| Formula | Space group | Method | Estimated VBM–CBM gap [eV] |
|---|---|---|---|
| palladium copper telluride Pd9Cu2Te | P4/mmm | ML-HSE06 hybrid DFT | 0.00 |
| potassium tantalum telluride K3TaTe4 | Pmn2_1 | ML-HSE06 hybrid DFT | 2.21 |